Rough figures, taken from calculations and perturbed at random

Compound; Symmetry; Case; Theory; Remark; Result
rutile GeO₂; P4₂/mnm, #136; Ga_Ge-Ga_Ge complex; approximate HSE06 hybrid DFT; -; binding energy of the complex (energy cost of separating the pair) for Ga_Ge (q = -1) + Ga_Ge (q = -1) -> (Ga_Ge–Ga_Ge) (q = -2) -0.21 eV
monoclinic Ga₂O₃; -; S_O-F_O complex; approximate HSE06 hybrid DFT; -; binding energy of the complex (energy cost of separating the pair) for neutral defects 0 eV
wurtzite GaN; P6₃mc, #186; Si_Ga-Li_Ga complex; approximate HSE06 hybrid DFT; -; binding energy of the complex (energy cost of separating the pair) for neutral defects 2.98 eV
HfZrO₄; Pc, #7; Hᵢ-Ta_Hf complex, an ordered alloy; approximate HSE06 hybrid DFT; -; binding energy of the complex (energy cost of separating the pair) for Ta_Hf (q = +1) + Hᵢ (q = +1) -> (Ta_Hf–Hᵢ) (q = +2) -0.3 eV
zinc-blende GaAs; F-43m; N on As's site next to Sn on Ga's site; approximate HSE06 hybrid DFT; -; binding energy of the complex (energy cost of separating the pair) for N_As (q = 0) + Sn_Ga (q = +1) + e⁻ -> (N_As–Sn_Ga) (q = 0) -0.13 eV
bixbyite In₂O₃; -; Mo_In-Al_In complex; approximate HSE06 hybrid DFT; -; binding energy of the complex (energy cost of separating the pair) for Al_In (q = 0) + Mo_In (q = +3) -> (Al_In–Mo_In) (q = +3) -0.2 eV
α-quartz SiO₂; P3₂21, #154; V_O-B_Si complex; approximate HSE06 hybrid DFT; -; binding energy of the complex (energy cost of separating the pair) for neutral defects 3.09 eV
HfO2; Pca21; Sr on Hf's site next to interstitial H; approximate HSE06 hybrid DFT; the host may rearrange around Sr_Hf–H_i(+1); binding energy of the complex (energy cost of separating the pair) for Sr_Hf (q = 0) + Hᵢ (q = +1) -> (Sr_Hf–Hᵢ) (q = +1) 0.39 eV